A fitted model's guesses for materials that may not exist (not simulated directly)

Calculations on Ho3PON4(312) (I4/mcm, no. 140) (from the bulk band edges) with ML-HSE06 hybrid DFT (remark: 4f levels left out) yield an ionization potential (IP) of 4.7 eV.